| crystal | symmetry | case | theory | remark | result |
|---|---|---|---|---|---|
| KDy₂Cl₇ | P2₁/c, No. 14 | temperature: 300 K | ML-r²SCAN+rVV10 | - | phonon thermal conductivity (κph) 0.53 W/mK |
| Na6PdGe2S8 | Cm | - | ML-DFT (r2SCAN) | - | m*_pol (electron) 3.29 m₀ |
| MgIn2Te4 | Fddd | interstitial Te | ML-r²SCAN+rVV10 with HSE06 band edges | further charges may be stable | (0/+1) level's depth below the conduction band minimum 1.44 eV |
| TiS | I4₁md, No. 109 | - | ML-DFT (r2SCAN) | - | reflectivity for light of wavelength 650 nm 50.5 % |